Q: What does ML-r2SCAN+rVV10 give for orthorhombic Cs₂MnTe₃ [Cmcm]?
A: The predicted bandgap is 0.0 eV.

Q: What does ML-r2SCAN+U give for orthorhombic La₂ErTi₃S₂O₁₄ [Cmcm] (remark: 4f levels left out)?
A: The predicted bandgap is 0.5 eV.

Task: estimate the ML-DFT-r2SCAN result for rhombohedral V₉C₂N [R-3m].
Answer: predicted bandgap 0.0 eV

Task: estimate the ML-DFT-r2SCAN result for orthorhombic Ag₂AlO(BO₃) [Pna2₁].
Answer: predicted bandgap 1.4 eV